# Machine-learning estimates for materials that may not exist

Calculations on NaK6Cl8 [Fm-3m] with ML-r²SCAN + SOC yield a spin-splitting parameter α of the valence band of 0.0000 eV Å.
Calculations on V8BaO16 [P-1] with ML-r2SCAN yield a ρ × λ (best axis) of 120 ×10⁻¹⁶ Ω m².
Calculations on a substitutional antimony impurity at the tellurium site in MgHg2Te3 [Cmc21] (in the growth limit that most favours this defect) with ML-r²SCAN+rVV10 with HSE06 band edges (remark: further charges may be stable) yield an E_form at the VBM (q = -1) of 1.42 eV.
With ML-r2SCAN, we obtain for Mn2IrRu [F-43m] a figure of merit ρ0λ of 9.7 ×10⁻¹⁶ Ω m².